Wherever a method is named below, the value is a machine-learned estimate of what it would give, not a calculation or measurement. Some random noise has been added.

Using ML-r2SCAN+rVV10, we find that the separation energy per unit area (after relaxation, impurity kept on the side that minimizes the energy) for RuAl(110) deposited over F at a coverage of 1/2 ML on rock salt-type NaCl(110) (remark: this method failed a lab check: a work of adhesion's change between two substrates) is about 0.2 J/m2.
Question: For TiAl(101) on polar orthorhombic hafnia-type HfO2(210) with a sheet density of 9.6e14 S atoms per cm² trapped beneath the film (remark: this method failed a lab check: a work of adhesion's change between two substrates), what is the work of separation (relaxed separated slabs minus the joined interface, per unit area, with the impurity on its preferred side) in ML-r2SCAN+rVV10? Answer: about 1.1 J/m².
In the ML-r2SCAN description of the interface between Cu3Au(111) and C49-type TiSi2(111) containing an amount of N equivalent to 2/3 ML (remark: not checked against measurements), the relaxed film-substrate work of separation is 1.0 J/m².
For Ge containing the Cl_i defect attached to the S4V cluster (remark: all defects neutral), the binding energy of the added interstitial at the ML-HSE06 level of theory is about 2.43 eV.
ML-HSE06 pair binding strength (energy by which the neutral pair lies below its separate neutral constituents) for substitutional Cu on the W site as a nearest neighbour of the S interstitial in WSe2 (P63/mmc): 1.5 eV.
Here the dopant segregation energy for ErSi (CrB type) on Ge(001) with the Zn-on-Ge substitution at the interface (remark: an idealized interface) is given by ML-r2SCAN as about -1.2 eV.
Note on a vacant site bordered by two Mg and one Be in substitutional positions in silicon: vacancy-dopant cluster binding energy (amount by which the neutral cluster lies below all its isolated neutral parts) with ML-HSE06 is 5.5 eV.
ML-r2SCAN+rVV10 puts the interfacial work of separation (both surfaces relaxed, impurity retained by the one that binds it more strongly) for Sb(0001)/LaPO4(010) (monazite structure) with C at 1.12 monolayer coverage between film and substrate (remark: this method failed a lab check: a work of adhesion's change between two substrates) at 0.2 J/m².
